Values estimated by a neural network for possibly hypothetical materials.

KNaAgBr3 (P21/m); ML-r2SCAN+rVV10 shifted to the HSE06 gap; V_d: 26.1
MnPd4Pt (Cmmm); ML-r2SCAN; elastic stiffness constant C33: 246 GPa
Ti4Zn3GaSiAg3Au4 (R3); ML-r2SCAN; interband ε_2 at 2 eV: 17.8
TaCSe (P6/mmm); ML-r2SCAN; crystal density: 8.86 g/cm^3